Estimates, from a fitted model

# ML-estimated Young's modulus [GPa]
Y5Si1.98P1.02 is 130
Ca3Zr3Cd4Hg2O15 is 130
MgHg3O4 is 61
Mn5Zr is 180
CoFeS is 150
Cu3PtS6Rh6 is 130
Ge2Ru is 220
Fe2GeO5 is 180
AlRh2B2 is 260
Er0.1334Al0.5336Yb0.667Lu0.667Si2O7 is 200
Ni0.2Mn0.8 is 180
Ta6.27B6.73 is 540
TaFeSeO (P4/nmm, #129) is 130
ZnCo2O2 is 140
Ti0.1W0.9C (Fm-3m, #225) is 578
AlGe2B5 is 230